Surrogate-model predictions

ML-estimated r2SCAN predicts that Mn migration by the interstitial mechanism in ZrO2 (space group P42/nmc) (tetragonal, charge +1) has a migration barrier of 1.99 eV. estimated r2SCAN predicts that vacancy-assisted diffusion of substitutional Se on O sites in HfO2 (hafnium oxide) (space group P21/c) (monoclinic, doubly positive) has a migration barrier of 2.76 eV. ML-predicted HSE06 predicts that Cu migration by the vacancy mechanism in La2O3 (space group P-3m1) (hexagonal, on La's site, paired with a vacancy of La, charge -5) has a migration barrier of 1.28 eV. estimated HSE06 gives Au interstitial migration in SiC (space group F-43m) (3C, singly negative) a migration barrier of 1.83 eV. ML-estimated r2SCAN predicts that vacancy-assisted diffusion of substitutional P on O sites in ZnO (zinc oxide) (space group P63mc) (wurtzite, singly negative) has a migration barrier of 2.85 eV.